Surrogate-model predictions for known or invented materials:

Calculations on Sb(0001) on PdCoO2(01−12) (delafossite structure) with ML-r2SCAN+rVV10 (remark: this method failed a lab check) yield a work of separation of 0.8 J/m^2. With ML-r²SCAN, we obtain for NaAgCdCl₄ in Imma an electron effective mass m* of 0.4 m_0. With ML-r2SCAN with HSE06 band edges, we obtain for an O atom occupying an As lattice site in Mg₃Zn₃Sb₂As₂ in P2₁/c (remark: further charges may be stable) an E(+1/0) - E_VBM of 0.5 eV. With ML-r2SCAN+rVV10, we obtain for ordered SnTe₀.₂₅Se₀.₇₅ in Pm a modulus of elasticity in shear of 19 GPa. Calculations on Mo(110) on SrMoO4(112) (scheelite structure) with ML-r2SCAN+rVV10 with HSE06 band edges yield an n-type SBH of 0.8 eV. Calculations on amorphous Zr₀.₇₉La₀.₁₁Sc₀.₁O₁.₈₉₅ with ML-r2SCAN+rVV10 (remark: a learned potential made the glass) yield a material density of 5.5 g/cc. With ML-r2SCAN with HSE06 band edges, we obtain for ReSi on InGaAs2(001) (remark: this method failed a lab check) an n-type SBH of 0.0 eV. Calculations on the Zr₂Ni–Ge(110) interface with ML-r2SCAN with HSE06 band edges (remark: this method failed a lab check) yield an n-type SBH of 0.6 eV. Calculations on BiSiSe3 in R-3 with ML-r2SCAN+rVV10 yield a hole mass of 0.6 m_0. With ML-r2SCAN+rVV10, we obtain for HfTi₂Se₆ in P-31m an estimated bandgap of 0.1 eV. Calculations on Sm(OH)₂Cl in Pnma with ML-r²SCAN yield a high-frequency relative permittivity of 3.3. Calculations on a (010) slab of CrSiF₆ in P-1 (from the bulk band edges) with ML-r2SCAN+U yield an ionization potential of 6.1 eV. With an ML model of the study of a defect (r2SCAN+rVV10, against HSE06's band edges), we obtain for a Pt atom occupying a Ga lattice site in CuGa₃As₂Te₂ in P-4m2 (remark: further charges may be stable) a ΔHf of the defect at EF = E_VBM + Eg/2 in its most favorable growth limit of 2.0 eV. With ML-r²SCAN, we obtain for Bi₂InTaO₇ in Imma an electron effective mass m* of 0.6 m_0. Calculations on the ZrS₂(0001) [P-3m1]/CsS(011) [Immm] heterointerface with ML-r2SCAN+rVV10 with HSE06 band edges yield a valence-band edge of ZrS₂ above that of CsS of -0.9 eV. With ML-r²SCAN, we obtain for LiSbS₂ in P-3m1 a hole mass of 0.6 m_0. Calculations on BeGeAsP in I2₁2₁2₁ with ML-r²SCAN yield an electron effective mass m* of 0.4 m_0. Calculations on amorphous Ge39Sb28S24Se9 with ML-r2SCAN+D3 (remark: a learned potential made the glass) yield a formation energy E_f of 0.0 eV per atom. Calculations on K₂Zn₃H₈ in P4bm with ML-DD-r2SCANH with spin-orbit coupling yield an estimated bandgap of 5.2 eV. Calculations on a (001) slab of Ce₅O₄S₄ in I-4 with ML-r2SCAN+rVV10 yield an E_vac − EF of 3.8 eV. With ML-r2SCAN+rVV10 with HSE06 band edges, we obtain for PtSi(100) [Pnma] on Pr₂O₂Se(0001) [P-3m1] (remark: this method failed a lab check; 4f levels left out) an n-type SBH of 1.2 eV. With ML-r²SCAN, we obtain for RbGa2As5O16 in Pc a hole mass of 12 m_0. With ML-r2SCAN+rVV10 with HSE06 band edges, we obtain for Cd vacancy in CsGdCdTe3 in Cmcm (in the growth that favours it most) (remark: further charges may be stable) a midgap formation energy of 0.2 eV. Calculations on NaInS3 in P21/c with ML-r²SCAN yield a static εr of 12. With ML-r²SCAN, we obtain for OsY on amorphous ZrO2 (remark: a learned potential made the glass) an ideal work of separation with unrelaxed surfaces of 3.7 J/m^2. With ML-r²SCAN, we obtain for a (101) slab of Nd₅Ti₃Ni₂S₁₀ in P4/mmm a r²SCAN adsorption energy of NH₃ of -1.2 eV. With an ML model of the study of a defect (r2SCAN, against HSE06's band edges), we obtain for a C atom occupying a N lattice site in YAl₇N₈ in Cm (remark: further charges may be stable) a ΔHf of the defect at EF = E_VBM + Eg/2 in its most favorable growth limit of 1.2 eV. Calculations on LiMn2P5O16 in Pc with ML-HSE06 yield a high-frequency relative permittivity of 2.8. With ML-r2SCAN+rVV10 with HSE06 band edges, we obtain for R-3m BaGeF6(10-10) on P-31m SrSb2O6(10-11) a valence-band edge of BaGeF₆ above that of SrSb₂O₆ of -2.3 eV. Calculations on In0.9375Ga0.0625As/In0.1875Al0.8125As0.125Sb0.875 on AlSb(110) with ML-HSE06 with spin–orbit coupling (remark: this method failed a lab check) yield a valence-band edge of In₀.₉₃₇₅Ga₀.₀₆₂₅As above that of In₀.₁₈₇₅Al₀.₈₁₂₅As₀.₁₂₅Sb₀.₈₇₅ of -0.2 eV. Calculations on the (01-18) surface of TiCO3 in R-3c (from the bulk band edges) with ML-r2SCAN+U yield an ionization potential of 5.2 eV. With ML-r²SCAN, we obtain for CaNi₂P₂ in I4/mmm a bulk modulus of 126 GPa.